Surrogate-model predictions

formula & method & remark & ideal work of separation (W_sep) [J/m²] \\
\hline
hexagonal Lu(0001)/tetragonal CaZnF4(101) stack & ML-r2SCAN+rVV10 & this method failed a lab check: work of separation & 3.23 \\
hexagonal NbN(10-10)/tetragonal BaSe3(100) stack & ML-r2SCAN+rVV10 & this method failed a lab check: work of separation & 0.36 \\